Rough figures, taken from calculations and perturbed at random

Compound & Symmetry & Case & Functional & Remark & Result \\
\hline
diamond-cubic Ge & Fd-3m & Bi_Ge-In_Ge complex & approximate HSE06 & - & neutral binding energy 1.13 eV \\
GaSb & F-43m & migration of interstitial P, zinc-blende, charge -1 & approximate HSE06 & The final single points moved r2SCAN's barrier by +0.25 eV, so it depends on the k-points, or on which electronic state a run finds & long-range migration barrier (in all three dimensions) 0.77 eV \\
ZnS & F-43m & O hopping via vacancies, zinc-blende, on S's site, paired with a vacancy of S, charge 0 & approximate r2SCAN & - & energy barrier for diffusion (excluding formation) (in all three dimensions) 2.35 eV \\
La2O3 & P-3m1 & Ag_int in the +1 charge state, hexagonal & approximate r2SCAN & - & migration barrier (within the (0 0 1) plane) 0.62 eV \\
wurtzite GaN & - & Fe on Ga's site next to a vacancy of Ga & approximate HSE06 & - & pair binding energy (Fe_Ga(0) + v_Ga(-3) → Fe_Ga–v_Ga(-3)) 0.67 eV \\
wurtzite ZnO & P63mc & Ag_Zn-V_O complex & approximate HSE06 & - & defect-pair binding energy for Ag_Zn(-1) + v_O(+2) → Ag_Zn–v_O(+1) 1.63 eV \\
zinc-blende ZnTe & - & Si_Zn with a neighbouring V_Zn in the 0 charge state & approximate r2SCAN & - & migration barrier (in all three dimensions) 2 eV \\
HfSiO4 & I41/amd & Al substituting for Si as a nearest neighbour of N on the O sublattice & approximate HSE06 & Al_Si–N_O(+6) has rearranged away from the named sites; Al_Si–N_O(+6) may not be converged; N_O(+5) may not be converged; the host may rearrange around N_O(+5) & binding energy (positive if they attract) (Al_Si(+1) + N_O(+5) → Al_Si–N_O(+6)) 4.45 eV \\
zinc-blende InP & - & mobile interstitial Pt with charge 0 & approximate r2SCAN & - & migration energy (in all three dimensions) 0.94 eV \\
4H-SiC & - & P at a site normally held by Si directly beside the P_Si substitutional defect & approximate HSE06 & - & binding energy, neutral complex from neutral partners -0.59 eV \\
wurtzite AlN & P63mc & nitrogen interstitial beside oxygen in place of one nitrogen atom & approximate HSE06 & - & binding energy (positive if they attract) (O_N(+1) + N_i(-1) → O_N–N_i(0)) 1.2 eV \\
zinc-blende GaAs & F-43m & Be_Ga-Ga_As complex & approximate HSE06 & - & transition level for +1/0 relative to the VBM 0.6 eV \\
bixbyite Y2O3 & - & complex of hafnium on the yttrium site and a hafnium atom occupying an yttrium site & approximate HSE06 & at or just beyond a band edge in HSE06 & -1/-2 charge-state transition energy above the VBM 5.53 eV \\
quartz-type GeO2 & - & Hf_Ge-V_Ge complex & approximate HSE06 & Hf_Ge–v_Ge(-2) can rearrange into a lower defect; v_Ge can rearrange into a lower defect & energy released by the reaction Hf_Ge(0) + v_Ge(-2) → Hf_Ge–v_Ge(-2) 1.89 eV \\
tetragonal SrTiO3 & I4/mcm & single Nb atom replacing Ti adjacent to the Sr vacancy & approximate HSE06 & sensitive to the host's soft mode; the perfect host can distort, which the reference lacks; the host may rearrange around Nb_Ti–v_Sr(+2); a lower state of Nb_Ti–v_Sr(+2) may be missing; the host may rearrange around v_Sr(0) & binding energy of the complex formed via Nb_Ti(+1) + v_Sr(0) + h⁺ → Nb_Ti–v_Sr(+2) 0.74 eV \\
Hf0.5Zr0.5O2 in hafnia's polar orthorhombic form, with Hf and Zr in alternate (001) planes & - & nearest-neighbour configuration of a single Ti atom replacing Hf and one Sr atom in place of a host Hf atom & approximate HSE06 & - & -2/-3 charge-state transition energy above the VBM 4.01 eV \\
monoclinic ZrO2 & - & C at a site normally held by O as a nearest neighbour of Mg on the Zr sublattice & approximate HSE06 & - & binding energy of the neutral pair 5.29 eV \\
InGaZnO4 & P2/m & complex of a vacancy on the In sublattice and N at a site normally held by O at nearest-neighbour separation, an ordered alloy & approximate HSE06 & N_O–v_In(+2) may not be converged; the host may rearrange around N_O(+2); the host may rearrange around v_In(0) & pair binding energy (N_O(+2) + v_In(0) → N_O–v_In(+2)) 6.28 eV \\
α-Al2O3 & R-3c & Zr substituting for Al beside Cl substituting for O & approximate HSE06 & - & transition level above valence band (+1/0) 7 eV \\
monoclinic HfO2 & - & Al on Hf's site next to In on Hf's site & approximate HSE06 & the host may rearrange around Al_Hf–In_Hf(0) & location of ε(0/-2) above the valence band edge 1.54 eV \\
cuprite (Cu2O) & - & Mg on Cu's site next to N on O's site & approximate HSE06 & Mg_Cu–N_O(+1) has rearranged away from the named sites & binding energy (positive if they attract) (Mg_Cu(+1) + N_O(0) → Mg_Cu–N_O(+1)) -0.05 eV \\
β-Si3N4 & - & Si on N's site next to Ti on Si's site & approximate HSE06 & - & transition level for +2/+1 relative to the VBM 1.92 eV \\
BeO & - & +2 state of Hf(i), wurtzite & approximate HSE06 & - & rate-limiting migration barrier (within the (0 0 1) plane) 2.73 eV \\
NiSi & - & As_Si-V_Si pair, orthorhombic & approximate r2SCAN & - & migration enthalpy (along [0 1 0]) 1.55 eV \\
silicon & - & V_Si-O_i pair & approximate HSE06 & - & transition level above valence band (+1/0) 0.36 eV \\
YF3 & Pnma & Ti migration by the interstitial mechanism, orthorhombic, charge +4 & approximate r2SCAN & - & rate-limiting migration barrier (along [0 1 0]) 1.5 eV \\
bixbyite In2O3 & - & 1NN complex of a single O vacancy with Zr occupying one In site & approximate HSE06 & - & binding energy with pair and constituents neutral -0.2 eV \\
CuAu-type InGaAs2 & - & vacancy on the In site, an ordered alloy & approximate HSE06 & v_In can rearrange into a lower defect & -1/-2 level relative to the VBM 0.45 eV \\
2H-MoS2 & P63/mmc & interstitial H & approximate HSE06 & - & energy of the 0/-1 transition above the valence band top 1.94 eV \\
zinc-blende CdTe & - & Ag_Cd-V_Cd pair & approximate HSE06 & Ag_Cd–v_Cd(-3) is lower with its parts further apart; Ag_Cd–v_Cd can rearrange into a lower defect & binding energy (positive if they attract) (Ag_Cd(-1) + v_Cd(-2) → Ag_Cd–v_Cd(-3)) -0.89 eV \\
beta-Ga2O3 & - & single Al atom replacing Ga directly beside the Ga monovacancy & approximate HSE06 & the host may rearrange around Al_Ga–v_Ga(-2); Al_Ga–v_Ga can rearrange into a lower defect & ε(-2/-3) referenced to the valence band edge 2.1 eV \\
zircon (ZrSiO4) & - & La on Zr's site next to P on Si's site & approximate HSE06 & - & binding energy (positive if they attract) (between neutral defects) 5.92 eV \\